CrHS2 (R3m, no. 160) shows an ML-estimated highest optical phonon frequency of around 1843 cm-1.
Recall: the ML-estimated highest phonon frequency of Si0.72Te0.28 (Fd-3m, no. 227) is 558 cm⁻¹.